Estimates, from a fitted model

compound | ML-estimated elastic constant C11 [GPa]
Cu4 Ga1 N1 (space group P3121), 201
Cd1 Dy6 O10, 226
Fe0.5Mn0.5, 192
Al0.4Pt3.6, 360
TbHf4P12, 219
Ag2 Ca1 O2, 121
Sr0.8Ba0.2BrF, 83
Ba3Pd, 22.7
Mn1.16GaS1.74, 88
Ce1.2Gd0.8Ti2O7, 292
Cr1 Fe1 Pd1, 207
Hf0.6Ge1.4 (space group Pm-3m), 201
Co1 Pd1 Zn1, 216
C0.9975Pt0.0025, 1098
Br1 Pt1, 47.6
Ca2.99Mg0.01Fe1.96In0.04Si3O12, 283
RbMg2, 27.3
MgO9Pb3Ta2 (space group Pm-3m), 175
Cu1 F3 Tl1, 72
Mg1.98Mn0.02Sn, 80
manganese tetrafluoride, 54
Ag1 I10 Sb3, 23.4
H2 S2 Sr1, 38.5
Cd1 Mn1 Sm4, 71